N on S's site in HfS2 [P63/mmc] was studied in ML-r2SCAN+rVV10 with HSE06 band edges (remark: further charges may be stable), where its charge-state transition level (0/−) referenced to the VBM equals 0.08 eV.
A dilute Ru solute in Ti [P63/mmc] was studied in ML-r2SCAN, where its solution energy E_sol (elemental solute reference) equals -0.23 eV.
Within ML-HSE06 + spin-orbit coupling, the interface of ZnO with In0.6875Al0.3125N grown on In0.25Ga0.75N(0001) (remark: this method failed a lab check) is found to have a VBM of ZnO relative to Al0.3125In0.6875N of -0.27 eV.
amorphous Ge24S54Te22 was studied in ML-r2SCAN+rVV10 (remark: a learned potential made the glass), where its Young's modulus of elasticity equals 15.4 GPa.
the single-layer ZrSe2/ZrN(100) interface was studied in ML-r2SCAN+rVV10 with HSE06 band edges (remark: this method failed a lab check), where its electron injection barrier equals 0.18 eV.
Within ML-r2SCAN, Ca3Au in contact with CdS(0001) is found to have an areal energy density of the interface of -3.24 J/m^2.
Silicon substituting for gallium in ordered AgGa0.5Al0.5Se2 [I-4] (at the allowed chemical potentials that minimize its formation energy) was studied in ML-r2SCAN with HSE06 band edges (remark: further charges may be stable), where its formation energy ΔEf with the Fermi level at the center of the bandgap equals 0.51 eV.
melt-quenched amorphous Se0.5Ge0.26S0.24 was studied in ML-r2SCAN with HSE06's shift (remark: a learned potential made the glass; this method failed a lab check), where its predicted Tauc bandgap Eg equals 1.91 eV.
ordered MgZr0.5Ti0.5O3 [R3c] was studied in ML-r2SCAN (remark: without LO-TO splitting), where its highest optical phonon frequency at Γ equals 774 cm⁻¹.
Within ML-r2SCAN, Sn4CuIrLa2 [P1] is found to have a bulk modulus of 79 GPa.
TaGe2 in contact with InAs(110) was studied in ML-r2SCAN, where its areal energy density of the interface equals 1.18 J/m^2.
Ni3GeSe5 [P2/m] was studied in ML-r2SCAN, where its plasma energy ħω_p equals 2.58 eV.
TaTlS2 [P-6m2] was studied in ML-HSE06, where its predicted band gap Eg equals 0.00 eV.
the single-layer GeS/Ru(10-10) interface was studied in ML-r2SCAN+rVV10 with HSE06 band edges (remark: this method failed a lab check), where its electron injection barrier equals 0.69 eV.
ZnTi2 [P-62m] was studied in ML-r2SCAN, quasi-harmonic to first order, where its αV/3 at 300 K (r2SCAN) equals 10.0 10⁻⁶/K.
the crystalline HfIrN2/a-Al2O3 interface was studied in ML-r2SCAN (remark: a learned potential made the glass), where its rigid work of separation equals 1.37 J/m^2.
Within ML-r2SCAN+rVV10, NaCl-type LiI(100) on top of cubic Ca3BiN(110) (remark: this method failed a lab check) is found to have a separation work of 0.49 J/m^2.
Within an ML model of a dielectric-dependent hybrid + spin-orbit coupling, the interface of BaSnO3 with LaScO3 grown on PbHf0.75Ti0.25O3(001) (remark: this method failed a lab check) is found to have a CBM of LaScO3 relative to BaSnO3 of 3.39 eV.
Within ML-r2SCAN, a (0 0 1) slab of YBaGe [P4/nmm] is found to have a specific surface energy of 0.26 J/m^2.
Within ML-r2SCAN+rVV10 with HSE06 band edges, Mg on O's site in V2O3(TiO3)2 [P21/c] (in the growth that favours it most) (remark: further charges may be stable) is found to have a formation energy ΔEf with the Fermi level at the center of the bandgap of 0.39 eV.
a hexagonal Ta4AlC3(0001) contact to orthorhombic Sb2S3(100) was studied in ML-r2SCAN+rVV10 with HSE06 band edges (remark: this method failed a lab check), where its electron injection barrier equals 0.99 eV.
R-3m RbLaO2(0001) on I-42m Ag2ZnSnS4(110) was studied in ML-r2SCAN+rVV10 with HSE06 band edges, where its VBM of RbLaO2 relative to Ag2ZnSnS4 equals 0.65 eV.
Within ML-r2SCAN+U, a (0 0 1) slab of V7NbF16 [Immm] (from the bulk band edges) is found to have an ionization potential of 3.75 eV.
Within ML-r2SCAN, Ni6CrTi [P-6m2] is found to have a ΔEf of -0.18 eV/atom.
tetragonal Zr3GeO8(101) on a hexagonal SrIn2P2(0001) substrate was studied in ML-r2SCAN+rVV10 with HSE06 band edges, where its VBM of Zr3GeO8 relative to SrIn2P2 equals -3.68 eV.
Within ML-r2SCAN+U, a (0001) slab of AlMo3H2W2O12 [R32] (from the bulk band edges) is found to have an ionization potential of 5.66 eV.
Within ML-r2SCAN, the (101) surface of KAgY2F8 [P21/m] is found to have a specific surface energy of 0.47 J/m^2.
Within ML-r2SCAN, TaOs6W3 [P21/m] is found to have a ΔEf of -0.13 eV/atom.
Within ML-r2SCAN and r2SCAN+rVV10, MgLi2I4 [I-4] is found to have a static dielectric constant κ of 5.37.
the single-layer phosphorene/TiN(100) interface was studied in ML-r2SCAN+rVV10 with HSE06 band edges (remark: this method failed a lab check), where its electron injection barrier equals 0.11 eV.
Within ML-HSE06 + spin-orbit coupling, the interface of Ga0.125Al0.875Sb with CdTe0.1875Se0.8125 grown on GaSb(110) (remark: this method failed a lab check) is found to have a VBM of Al0.875Ga0.125Sb relative to CdSe0.8125Te0.1875 of 0.99 eV.
Within an ML model of a learned potential, melt-quenched amorphous S0.41Sb0.27Ga0.17Se0.09Si0.06 is found to have a density (d) of 4.12 g/cm^3.